Task: estimate the ML-r²SCAN on a learned potential's paths result for Oᵢ diffusion in PuO(AsO₄) [C2/c, monoclinic] (ion charge: 2, path: the easiest).
Answer: migration barrier E_m 1.00 eV

Task: estimate the ML-r²SCAN on a learned potential's paths result for Sr vacancy migration in Sr₅Sc₄In₆B₁₀O₃₅ [P-1, triclinic] (ion charge: 2, path: the easiest).
Answer: migration barrier E_m 2.29 eV

Task: estimate the ML-HSE06 on a learned potential's paths result for Sb vacancy migration in niobium antimonide NbSb [Cmcm, orthorhombic] (path: the easiest).
Answer: migration barrier E_m 1.26 eV

Q: What does ML-r²SCAN on a learned potential's paths give for As migration by the vacancy mechanism in LaAgAsF [P21] (charge: 2, path: the easiest)?
A: The migration barrier E_m is 1.02 eV.

Task: estimate the ML-HSE06 on a learned potential's paths result for Th vacancy migration in Ba₂ThPoO₆ [R-3, rhombohedral] (ion charge: 1, path: the easiest).
Answer: migration barrier E_m 2.81 eV

Task: estimate the ML-r²SCAN on a learned potential's paths result for Mg migration by the interstitial mechanism in Mg3MoN4 [Pmn21] (charge: 2, path: the easiest).
Answer: migration barrier E_m 0.65 eV

Q: What does ML-HSE06 on a learned potential's paths give for Ni vacancy migration in nickel orthogermanate [Pnma, orthorhombic] (ion charge: 2, path: the easiest)?
A: The migration barrier E_m is 0.88 eV.

Q: What does ML-r²SCAN on a learned potential's paths give for Cu vacancy migration in Cu₃NbTeSe₃ [R3m, rhombohedral] (ion charge: 1, path: the easiest)?
A: The migration barrier E_m is 1.03 eV.

Task: estimate the ML-HSE06 on a learned potential's paths result for Pb vacancy migration in Pb₃Ga₃Ti₂SbO₁₄ [P321, trigonal] (ion charge: 2, path: the easiest).
Answer: migration barrier E_m 1.72 eV

Task: estimate the ML-HSE06 on a learned potential's paths result for Agᵢ diffusion in BaSrSc₂Ag₂S₆ [Cmcm, orthorhombic] (ion charge: 1, path: the easiest).
Answer: migration barrier E_m 0.32 eV

Q: What does ML-HSE06 on a learned potential's paths give for Agᵢ diffusion in gallium silver gold sulfide Ga₄Ag₃Au₃S₉ [Pnma, orthorhombic] (ion charge: 1, path: the easiest)?
A: The migration barrier E_m is 0.26 eV.

Q: What does ML-r²SCAN on a learned potential's paths give for O vacancy migration in perovskite yttrium orthoscandate (ion charge: -2, path: the easiest)?
A: The migration barrier E_m is 0.53 eV.

Q: What does ML-HSE06 on a learned potential's paths give for Sr vacancy migration in strontium magnesium oxide Sr₂Mg₃O₉ [P2₁, monoclinic] (ion charge: 2, path: the easiest)?
A: The migration barrier E_m is 1.55 eV.

Task: estimate the ML-r²SCAN+rVV10 on a learned potential's paths result for S vacancy migration in hafnium sulfide Hf₂S₃ [C2/m, monoclinic] (path: the easiest).
Answer: migration barrier E_m 2.02 eV

Task: estimate the ML-r²SCAN+rVV10 on a learned potential's paths result for Te vacancy migration in PbGeTe₂ [P4/mmm, tetragonal] (ion charge: -2, path: the easiest).
Answer: migration barrier E_m 1.02 eV

Task: estimate the ML-r²SCAN on a learned potential's paths result for Ag migration by the interstitial mechanism in AgCuZrSe3 [Cmcm] (charge: 1, path: the easiest).
Answer: migration barrier E_m 0.30 eV

Task: estimate the ML-r²SCAN on a learned potential's paths result for Baᵢ diffusion in barium zirconium titanium oxide Ba₂ZrTiO₆ [Fm-3m, cubic] (ion charge: 2, path: the easiest).
Answer: migration barrier E_m 0.37 eV

Q: What does ML-r²SCAN on a learned potential's paths give for O vacancy migration in copper platinum oxide Cu₅Pt₄O₉ [I-42m, tetragonal] (ion charge: -2, path: the easiest)?
A: The migration barrier E_m is 1.64 eV.

Task: estimate the ML-r²SCAN on a learned potential's paths result for Gaᵢ diffusion in iron gallium germanide FeGaGe [P4/nmm, tetragonal] (path: the easiest).
Answer: migration barrier E_m 0.40 eV

Q: What does ML-r²SCAN on a learned potential's paths give for Mo vacancy migration in molybdenum digermanide [I4/mcm, tetragonal] (path: the easiest)?
A: The migration barrier E_m is 2.66 eV.

Q: What does ML-r²SCAN on a learned potential's paths give for O vacancy migration in barium metaniobate [Pnma, orthorhombic] (ion charge: -2, path: the easiest)?
A: The migration barrier E_m is 0.69 eV.

Q: What does ML-r²SCAN on a learned potential's paths give for O vacancy migration in Pr₅In₂Bi₃S₆O₉ [Pna2₁, orthorhombic] (ion charge: -2, path: the easiest)?
A: The migration barrier E_m is 0.64 eV.

Task: estimate the ML-HSE06 on a learned potential's paths result for Sb vacancy migration in CsWSbO₆ [Ima2, orthorhombic] (ion charge: 2, path: the easiest).
Answer: migration barrier E_m 2.37 eV

Q: What does ML-r²SCAN on a learned potential's paths give for O vacancy migration in calcium titanium oxide [P4mm, tetragonal] (ion charge: -2, path: the easiest)?
A: The migration barrier E_m is 0.43 eV.